# Output of a DFT surrogate (not simulated directly)

We ran ML-r2SCAN on Y6Si11Ni14Pt5 (Immm) and found that its shear modulus is 77 GPa.

When the (010) surface of NbPdIr (Cmcm) is calculated with ML-r2SCAN, the E_ads(H) from r2SCAN is -0.40 eV.

When a Tl/Ga2AsP(110) stack is calculated with ML-r2SCAN, the interface energy E_int is 0.76 J m-2.

When SrHgCu2 (Fm-3m) is calculated with ML-r²SCAN+rVV10, the heat of formation is 0.00 eV atom⁻¹.